ML estimates for real and hypothetical materials (not simulated directly)

When InAs$_{0.9375}$P$_{0.0625}$/In$_{0.625}$Ga$_{0.375}$As$_{0.8125}$P$_{0.1875}$ on GaAs$_{0.8125}$Sb$_{0.1875}$(001) is calculated with ML-HSE06 with spin–orbit coupling (remark: this method failed a lab check), the hole barrier from the first layer into the second is 0.19 eV.

We ran ML-HSE06 with spin–orbit coupling on In$_{0.375}$Ga$_{0.625}$As$_{0.75}$P$_{0.25}$/GaP on GaAs(110) (remark: this method failed a lab check) and found that its hole barrier from the first layer into the second is 0.39 eV.

We ran ML-HSE06 with spin–orbit coupling on Al$_{0.125}$Ga$_{0.875}$As/InP on GaAs(001) (remark: this method failed a lab check) and found that its hole barrier from the first layer into the second is 0.22 eV.

We ran ML-HSE06 with spin–orbit coupling on Si0.8125Ge0.1875/Si on GaAs(110) (remark: this method failed a lab check) and found that its hole barrier from the first layer into the second is 0.11 eV.

We ran ML-HSE06 with spin–orbit coupling on GaAs$_{0.9375}$P$_{0.0625}$/Si$_{0.875}$Sn$_{0.125}$ on Si(110) (remark: this method failed a lab check) and found that its hole barrier from the first layer into the second is -0.06 eV.

We ran ML-HSE06 with spin–orbit coupling on Si$_{0.84375}$Ge$_{0.15625}$/Ge$_{0.875}$Sn$_{0.125}$ on In$_{0.35}$Ga$_{0.65}$As(110) (remark: this method failed a lab check) and found that its hole barrier from the first layer into the second is -0.49 eV.

We ran ML-HSE06 with spin–orbit coupling on In$_{0.875}$Al$_{0.125}$As$_{0.0625}$P$_{0.9375}$/GaAs$_{0.3125}$Sb$_{0.6875}$ on GaSb(001) (remark: this method failed a lab check) and found that its hole barrier from the first layer into the second is -0.74 eV.

When In$_{0.8125}$Ga$_{0.1875}$As$_{0.375}$P$_{0.625}$/Hg$_{0.6875}$Mg$_{0.3125}$S$_{0.9375}$Se$_{0.0625}$ on ZnSe(001) is calculated with ML-HSE06 with spin–orbit coupling (remark: this method failed a lab check), the hole barrier from the first layer into the second is 0.80 eV.

We ran ML-HSE06 with spin–orbit coupling on AlAs/In$_{0.4375}$Ga$_{0.5625}$As$_{0.8125}$P$_{0.1875}$ on InP(001) (remark: this method failed a lab check) and found that its hole barrier from the first layer into the second is -0.38 eV.

When AlAs0.0625Sb0.9375/AlAs on InP(001) is calculated with ML-HSE06 with spin–orbit coupling (remark: this method failed a lab check), the hole barrier from the first layer into the second is 0.84 eV.

We ran ML-HSE06 with spin–orbit coupling on GaAs$_{0.3125}$P$_{0.6875}$/In$_{0.1875}$Al$_{0.8125}$P on GaAs(001) (remark: this method failed a lab check) and found that its hole barrier from the first layer into the second is 0.66 eV.

We ran ML-HSE06 with spin–orbit coupling on In$_{0.5625}$Ga$_{0.4375}$P/Al$_{0.4375}$Ga$_{0.5625}$As$_{0.625}$P$_{0.375}$ on AlAs$_{0.1875}$P$_{0.8125}$(001) (remark: this method failed a lab check) and found that its hole barrier from the first layer into the second is 0.02 eV.